Wherever a method is named below, the value is a machine-learned estimate of what it would give, not a calculation or measurement. Some random noise has been added.

The ML-estimated HSE06 neutral-pair binding energy for the vanadium-on-Sr substitution adjacent to a single W interstitial in SrTiO3 (I4/mcm) is about 4.4 eV.
ML-estimated HSE06 | a complex of a vacant Ti site and a single Co interstitial at nearest-neighbour separation in TiO2 (P42/mnm) (remark: all defects neutral) | defect-defect binding energy | 7.0 eV
Using ML-estimated r2SCAN, we find that the segregation energy for the amorphous Ta0.7Ga0.3O2.2/Si(001) interface with an interstitial Sc atom (remark: an idealized interface; a learned potential made the glass) is about -4.4 eV.
Checked the ML-estimated HSE06 complex binding energy (sum of the two neutral formation energies minus that of the neutral pair) for substitutional Zr on the Ge site paired with an extra Zr atom between lattice sites at nearest-neighbour distance in germanium and got about 2.0 eV.
System: the In_Hf substitutional defect immediately neighbouring Se on the O sublattice in monoclinic HfO2; functional: ML-estimated HSE06; binding energy (drop in energy from two distant neutral defects to one neutral pair): 1.3 eV.
Our ML-estimated HSE06 estimate of the pairing energy (isolated neutral defects minus neutral pair, positive if bound) for Sb substituting for Se and the Li interstitial on neighbouring sites in ZnSe (F-43m) is 2.4 eV.
Checked the ML-estimated r2SCAN interfacial work of separation (both surfaces relaxed, impurity retained by the one that binds it more strongly) for Ta(110) on wurtzite-type GaN(10-10) with 3.0 atoms/nm² of Mg between them (remark: not checked against measurements) and got 2.1 J/m².
In this work, the bulk-to-interface segregation energy for an extra Ni atom between lattice sites at the boundary between Si(111) and a film of Mo3Si (remark: an idealized interface) at the ML-estimated r2SCAN level is -1.2 eV.
The entry for the interface between Ag(111) and YB6(111) (calcium hexaboride structure) containing C impurities at 4.6e14 cm⁻² (remark: not checked against measurements) records the ML-estimated r2SCAN separation energy per unit area (after relaxation, impurity kept on the side that minimizes the energy) as about 1.01 J/m2.
When W(110) on PtSi(111) (MnP structure) with 0.67 ML of H trapped beneath the film (remark: not checked against measurements) is treated with ML-estimated r2SCAN, the work of adhesion (energy per area to part the interface into relaxed surfaces, leaving the impurity where the energy is lower) is about 1.9 J/m².
ML-estimated HSE06 interstitial trapping energy for a cluster of three Mg substituted next to a vacancy in silicon with an interstitial Zr atom attached (remark: all defects neutral): 1.8 eV.
Estimated complex binding energy (sum of the two neutral formation energies minus that of the neutral pair) for one Br atom in place of a host Si atom and one Sn atom in place of a host Si atom on neighbouring sites in silicon (ML-estimated HSE06): 0.62 eV.
